| Compound | Theory | Remark | E [GPa] |
|---|---|---|---|
| amorphous Fe62Al24Ni14 | ML-r²SCAN | a learned potential made the glass; the modulus is about 15% above a fully relaxed glass's | 139 |
| amorphous (TiO<sub>2</sub>)<sub>0.84</sub>(SiO<sub>2</sub>)<sub>0.16</sub> | ML-r²SCAN+rVV10 | a learned potential made the glass | 108 |
| amorphous Ge<sub>31</sub>Sb<sub>11</sub>Se<sub>58</sub> (at.%) | ML-r²SCAN+rVV10 | a learned potential made the glass | 21.5 |
| amorphous As<sub>46</sub>Te<sub>20</sub>S<sub>34</sub> (at.%) | ML-r²SCAN+rVV10 | a learned potential made the glass | 17.3 |
| a-Zr-Ta-La-O (cation ratio Zr:Ta:La = 62:21:17) | ML-r²SCAN+rVV10 | a learned potential made the glass | 118 |
| amorphous (GeO<sub>2</sub>)<sub>0.825</sub>(WO<sub>3</sub>)<sub>0.116</sub>(In<sub>2</sub>O<sub>3</sub>)<sub>0.058</sub> | ML-r²SCAN+rVV10 | a learned potential made the glass | 46.0 |
| amorphous Ni<sub>61</sub>Al<sub>17</sub>Si<sub>22</sub> (at.%) | ML-r²SCAN | a learned potential made the glass; the modulus is about 15% above a fully relaxed glass's | 139 |
| amorphous Al67Si30Mo3 oxide | ML-r²SCAN+rVV10 | a learned potential made the glass | 117 |
| amorphous Ti<sub>36</sub>Zr<sub>34</sub>Pt<sub>30</sub> (at.%) | ML-r²SCAN | a learned potential made the glass; the modulus is about 15% above a fully relaxed glass's | 95 |
| amorphous C62Lu38 oxynitride with 50% N | ML-r²SCAN+rVV10 | a learned potential made the glass | 96 |
| amorphous Co<sub>63</sub>Al<sub>26</sub>Nb<sub>11</sub> (at.%) | ML-r²SCAN | a learned potential made the glass; the modulus is about 15% above a fully relaxed glass's | 157 |
| amorphous Si72C15N13 at 2.215 g/cm³ | ML-r²SCAN+rVV10 | a learned potential made the glass | 121 |
| amorphous La34Hf34Ti22Si10 oxide | ML-r²SCAN+rVV10 | a learned potential made the glass | 103 |
| amorphous (ZnO)<sub>0.793</sub>(Al<sub>2</sub>O<sub>3</sub>)<sub>0.087</sub>(SiO<sub>2</sub>)<sub>0.12</sub> | ML-r²SCAN+rVV10 | a learned potential made the glass | 93 |
| amorphous Al45Lu29La26 oxide | ML-r²SCAN+rVV10 | a learned potential made the glass | 105 |
| amorphous (SiO<sub>2</sub>)<sub>0.844</sub>(Ga<sub>2</sub>O<sub>3</sub>)<sub>0.116</sub>(Sc<sub>2</sub>O<sub>3</sub>)<sub>0.04</sub> | ML-r²SCAN+rVV10 | a learned potential made the glass | 65 |
| amorphous La<sub>48</sub>Bi<sub>36</sub>As<sub>16</sub> (at.%) | ML-r²SCAN+rVV10 | a learned potential made the glass | 44.3 |
| amorphous Si64Mg27Ca9 oxynitride with 80% N | ML-r²SCAN+rVV10 | a learned potential made the glass | 179 |
| amorphous Co53Si20Fe27 | ML-r²SCAN | a learned potential made the glass; the modulus is about 15% above a fully relaxed glass's | 171 |
| amorphous Nb41B32Ti27 oxide | ML-r²SCAN+rVV10 | a learned potential made the glass | 72 |
| amorphous Sn61Al25Ga14 oxide | ML-r²SCAN+rVV10 | a learned potential made the glass | 140 |
| amorphous (TiO<sub>2</sub>)<sub>0.936</sub>(La<sub>2</sub>O<sub>3</sub>)<sub>0.064</sub> | ML-r²SCAN+rVV10 | a learned potential made the glass | 118 |
| amorphous Ge<sub>13</sub>Te<sub>30</sub>S<sub>57</sub> (at.%) | ML-r²SCAN+rVV10 | a learned potential made the glass | 15.5 |
| amorphous (HfO<sub>2</sub>)<sub>0.689</sub>(Ta<sub>2</sub>O<sub>5</sub>)<sub>0.13</sub>(SiO<sub>2</sub>)<sub>0.181</sub> | ML-r²SCAN+rVV10 | a learned potential made the glass | 117 |
| amorphous Hf53Ti47 oxide | ML-r²SCAN+rVV10 | a learned potential made the glass | 137 |
| amorphous Si<sub>0.53</sub>Hf<sub>0.28</sub>B<sub>0.19</sub>O<sub>1.433</sub>N<sub>0.315</sub> | ML-r²SCAN+rVV10 | a learned potential made the glass | 90 |
| amorphous Zr50Hf33Ti17 oxide | ML-r²SCAN+rVV10 | a learned potential made the glass | 140 |
| amorphous (SiO<sub>2</sub>)<sub>0.862</sub>(P<sub>2</sub>O<sub>5</sub>)<sub>0.064</sub>(MgO)<sub>0.074</sub> | ML-r²SCAN+rVV10 | a learned potential made the glass | 66 |
| amorphous (Bi<sub>2</sub>O<sub>3</sub>)<sub>0.55</sub>(Al<sub>2</sub>O<sub>3</sub>)<sub>0.38</sub>(P<sub>2</sub>O<sub>5</sub>)<sub>0.07</sub> | ML-r²SCAN+rVV10 | a learned potential made the glass | 63 |
| amorphous Se28Ti36Te36 | ML-r²SCAN+rVV10 | a learned potential made the glass | 37.8 |
| amorphous (Ta<sub>2</sub>O<sub>5</sub>)<sub>0.493</sub>(SiO<sub>2</sub>)<sub>0.254</sub>(SnO<sub>2</sub>)<sub>0.254</sub> | ML-r²SCAN+rVV10 | a learned potential made the glass | 89 |
| amorphous (ZrO<sub>2</sub>)<sub>0.35</sub>(GeO<sub>2</sub>)<sub>0.35</sub>(HfO<sub>2</sub>)<sub>0.3</sub> | ML-r²SCAN+rVV10 | a learned potential made the glass | 111 |